Neural-network predictions for known or invented materials.

* Sr₂HfSiO₆ (Fm3̄m): ML-HSE06 predicted VBM–CBM gap 6.1 eV
* Fm3̄m Li₂Se(111)/I4̄2d SiO₂(110) heterojunction, coincidence cell 2: ML-r2SCAN+rVV10 with HSE06 band edges valence-band offset (Li₂Se minus SiO₂) 3.8 eV